Estimates for ideal, clean interfaces

formula  theory  remark  work of interfacial separation per unit area [J/m2]
film of Al3Sc(111) on Mg-terminated KMgF3(001) (cubic perovskite structure)  ML-estimated r2SCAN+rVV10  this method failed a lab check: a work of adhesion's change between two substrates  0.57